Estimates, from a fitted model

For each compound: ML-estimated band gap E_g [electron volts]; ML-estimated Debye temperature [K]; ML-estimated heat of formation [eV/at.]
Ag3TaO3.92Se0.08, 2.03 203 -1.42
Bi1.96Ca0.04Se3, 0.40 178 -0.32
Rb0.75K0.25NbSe2O7, 3.91 290 -1.77
Br4CuH8N2, 2.21 205 -0.52
OReS, 1.26 421 -1.00
CoLa4S10Sb2, 1.14 260 -1.60
Sc4Se7Sn, 1.15 265 -1.59
TmP2NO5, 6.20 454 -2.74
Ru1.92Ni0.08Ge3, 0.37 414 -0.31
EuH3Hf2NaO7P2, 2.31 334 -2.42
Cd3Na2S8Si2, 3.21 246 -0.98
GaN0.25As0.75, 1.07 368 -0.36
O5Sr3Zn2, 4.07 405 -2.55
Cs6Mo2O10Zn, 3.85 185 -2.07
ZnSb2MoI0.01O6.99, 3.31 271 -1.72
Ag3GeIn3Te8, 0.78 158 -0.26
Gd2NiO5Sr, 2.60 366 -3.04
Rb2GaHoSe4, 2.54 175 -1.52
BeGeHgS4, 2.81 272 -0.62
Sn0.97B0.03O2, 3.87 546 -2.00
Ba2Ga0.3Nd0.7NbO6, 3.88 397 -3.26
Tb2Er6S7O5, 3.04 317 -3.14
Cs2O8Se2Te, 3.66 219 -1.41
KCl0.3F0.7, 8.94 293 -2.73